Machine-learning estimates for real and hypothetical materials.

compound	space group	system	functional	result
Rb4Ir4Rh4Ge3SiAs4	C2	(010) surface	an ML model of the study of adsorption in HSE06+D4 (starting from r²SCAN's structures)	adsorption energy ΔE_O calculated with HSE06+D4 0.6 eV
SrRh3B2	P6/mmm, hexagonal	(10-11) surface plane	ML-r²SCAN	E_ad of F using r²SCAN -2.1 eV
Cu2SiSe3	Imm2, orthorhombic	(1 0 0) surface plane	ML-BEEF-vdW, on RPBE's structures	E_ads(H) from BEEF-vdW -0.1 eV
Fe2Mn2Ge	R-3m, rhombohedral	(11-23) surface plane	ML-RPBE	E_ads(H) from RPBE -0.6 eV
Ca4Cd3Pb	Im-3m, cubic	(3 1 0) surface plane	ML-RPBE	E_ads(H) from RPBE -0.4 eV
ZrIn	Cmcm	(010) surface	an ML model of the study of adsorption in HSE06 (starting from r²SCAN's structures)	adsorption energy E_ads of H at the HSE06 level -0.4 eV
V2Se	C2/m, monoclinic	(0 0 1) surface plane	ML-RPBE	energy of adsorption of OH (GGA-RPBE) -0.4 eV
SrNi5Si3	Cmcm	(110) surface	an ML model of the study of adsorption in HSE06 (starting from r²SCAN's structures)	adsorption energy E_ads of H at the HSE06 level -0.8 eV